AgCdSbS3 [#15] | ML-r2SCAN | electronic permittivity 7.79
Sr2AgAu3Ga4 [P-4m2] | ML-r2SCAN | shear modulus 23.4 GPa
51ZnO·19SiO2·19WO3·11SnO2 glass | ML-r2SCAN (remark: a learned potential made the glass) | static dielectric constant 10.9
Sc4Nb4In5C9 [#166], neutral C vacancy defect, C-rich chemical potentials | ML-r2SCAN | formation energy 0.67 eV
CaPtZnGe2 [#119], Ge vacancy diffusion, path: the easiest | ML-r2SCAN on a learned potential's paths | migration barrier 0.76 eV
(HfO2)0.91(ZrO2)0.09 glass | ML-r2SCAN with HSE06's shift (remark: a learned potential made the glass; this method failed a lab check) | predicted Tauc gap 5.38 eV
Zn0.1875Cd0.8125Se/In0.6875Ga0.3125As0.5P0.5 interface, coherently strained to (001)-oriented InP | ML-HSE06+SOC (remark: this method failed a lab check) | electron barrier from the first layer into the second 0.08 eV
amorphous Al2O3 covered by crystalline TiYC2 | ML-r2SCAN (remark: a learned potential made the glass) | unrelaxed work of separation 3.46 J/m²
CsNaV2Si4O12 [#12] | ML-r2SCAN+U and HSE06 | electronic permittivity 2.81
In0.3125Al0.375Ga0.3125As/In0.125Ga0.875As0.125Sb0.875 interface, coherently strained to (110)-oriented Hg0.0625Cd0.9375Se | ML-HSE06+SOC (remark: this method failed a lab check) | hole barrier from the first layer into the second -0.60 eV
CsCl-type NdCd(100)/4H SiC(11-20) | ML-r2SCAN+rVV10 with HSE06 band edges (remark: this method failed a lab check; 4f levels left out) | electron barrier 1.95 eV
amorphous HfO2 covered by crystalline PtTa, interfacial oxygen 7 nm⁻² | ML-r2SCAN (remark: a learned potential made the glass) | unrelaxed work of separation 3.30 J/m²
Pd3Hf on amorphous HfSiO4 | ML-r2SCAN (remark: a learned potential made the glass) | unrelaxed work of separation 1.08 J/m²
Ge2P2S6 [P2] | ML-r2SCAN | electronic permittivity by r2SCAN 6.32
gallium orthotantalate (GaTaO4) [#30], Hf on the Ga site | an ML model of the study of a defect (r2SCAN, against HSE06's band edges) (remark: further charges may be stable) | defect's formation energy in mid-gap, under the growth that favours it -0.95 eV
MoPt2Si3/Si(100) Schottky junction, with interfacial Ti | ML-r2SCAN | interface energy 0.52 J/m²
LuGG garnet, Ru on the Lu site | ML-r2SCAN with HSE06 band edges (remark: further charges may be stable) | transition level above valence band (0/-1) 4.00 eV
RbK2SeF [Pna21] | ML-r2SCAN | hole mass 2.70 m_e
CoAl(110) deposited on V-terminated SrVO3(001) | ML-r2SCAN+rVV10 (remark: this method failed a lab check) | work of separation 1.89 J/m²
SrHf0.5Sn0.5O3/KTaO3 interface, coherently strained to (001)-oriented KNb0.75Sb0.25O3 | an ML model of a dielectric-dependent hybrid+SOC (remark: this method failed a lab check) | electron barrier from the first layer into the second -2.68 eV
rhombohedral Sr2NI(0001)/cubic PtAl(100) | ML-r2SCAN+rVV10 (remark: this method failed a lab check) | work of separation 0.41 J/m²
Ti with Na in solid solution (500 K) | ML-r2SCAN | free energy of segregation to grain boundaries -0.28 eV
P-62m Pd2Ge(10-10) on P63mc CdO(10-10) | ML-r2SCAN+rVV10 (remark: this method failed a lab check) | work of separation 1.82 J/m²
BaCaS2 [#227] | ML-r2SCAN | electronic permittivity by r2SCAN 4.54
LiPd2S4 [#10], Li vacancy defect | ML-HSE06 (remark: further charges may be stable) | transition level above valence band (0/-1) 0.10 eV
amorphous ZrO2 covered by crystalline Ta3Ir, interfacial oxygen 7 nm⁻² | ML-r2SCAN (remark: a learned potential made the glass) | unrelaxed work of separation 3.23 J/m²
Si0.71875Ge0.21875Sn0.0625/GaAs0.375P0.625 interface, coherently strained to (001)-oriented GaAs | ML-HSE06+SOC (remark: this method failed a lab check) | electron barrier from the first layer into the second 0.49 eV
crystalline Ta3W on amorphous Al2O3 with 2 O/nm² between them | ML-r2SCAN (remark: a learned potential made the glass) | unrelaxed work of separation 2.69 J/m²
In0.625Ga0.375As0.6875P0.3125/In0.125Ga0.875As0.6875Sb0.3125 on GaSb(001) | ML-HSE06+SOC (remark: this method failed a lab check) | hole barrier from the first layer into the second -0.33 eV
platinum (Pt), dilute-limit Ru incorporation | ML-r2SCAN | heat of solution from its element -0.08 eV
Ag2RhF6 [P42/mnm], neutral F vacancy, F-rich | ML-r2SCAN | formation energy 2.97 eV
InAs0.0625P0.9375/Al0.4375Ga0.5625As0.0625Sb0.9375 on InAs(001) | ML-HSE06+SOC (remark: this method failed a lab check) | hole barrier from the first layer into the second -0.63 eV